# Approximate values from a learned model

ML-r²SCAN predicts that La4Al9Ge9Pt6 in Cmcm has a plasma frequency of 2.61 eV.

ML-r²SCAN gives ScHfZr4Ga4 in P4/m a plasma frequency of 2.49 eV.

ML-r²SCAN predicts that Mg3ZnC in P4/mmm has a plasma frequency of 5.13 eV.

ML-r2SCAN+U gives Ti4W6O25 in Cmmm a plasma frequency of 1.88 eV.